Estimates, from a fitted model

Columns: ML-estimated average volume per atom [Å³]; ML-estimated Debye characteristic temperature [K]; ML-estimated thermal conductivity [W/(m K)]
Na$_2$PdF$_6$ = 12.99 300 2.05
ZnK(SO4)2 = 13.16 370 1.88
KLi$_6$LaO$_6$ = 11.06 560 2.61
Si$_2$Hg$_6$S$_7$ = 23.7 160 0.53
Na$_2$NbNiO$_4$F = 11.79 460 2.09
BaBiKSe$_3$ = 32.8 170 0.58
Ba0.9Sr0.1ZrS3 = 24.6 290 1.31
CuH7C3SIO = 12.71 220 1.20
RbInSmP$_2$HS$_9$ = 23.9 220 0.75
NbAlRh$_2$ = 14.67 340 16.9
YCoAl$_3$Si = 16.45 490 14.6
SrNiF5 = 12.71 330 1.80
La$_3$Al$_4$Co$_4$ = 18.96 290 5.3
LiC0.75N2.25 = 10.73 410 4.45
La2Co2S2O3 = 15.94 320 2.60
Se4GaMo2 = 21.1 260 2.70
YbSnO = 19.83 240 9.3
Ba$_3$Ta$_{1.7}$Na$_{0.3}$Se$_9$ = 28.7 160 0.57
HfNi$_4$ = 12.45 350 19.4
Er$_5$Mg$_5$Al$_{12}$Co$_4$Si$_6$ (P4/mmm) = 17.27 450 20.7
Co$_2$Si$_4$P$_3$H$_{14}$N$_2$O$_{12}$ = 9.99 450 2.04
Tl$_2$CoSnTe$_4$ (I$\bar{4}$2m) = 30.1 140 0.55
Sr$_2$FePtO$_6$ = 12.09 360 2.74
Sr$_{0.71}$Ca$_{0.29}$RuO$_3$ = 11.93 440 3.35
Y$_6$MnSi$_7$Cl$_2$O$_{23}$ = 13.39 540 3.64
Pr$_4$Dy$_3$H$_3$S$_3$O$_{21}$ = 12.22 380 1.44
Co$_3$H$_{24}$C$_6$I$_{12}$O$_4$ = 17.54 160 1.39
KBiS$_{16}$F$_6$ = 22.6 190 1.07
Li4H2RuN6S13 (C2/c) = 18.08 260 2.49
Rh$_{0.92}$S$_{0.08}$Si (Pnma) = 13.71 450 9.4
P3Mn0.3Pb4.7ClO12 = 14.86 270 1.10
CoPdSi = 12.53 380 12.2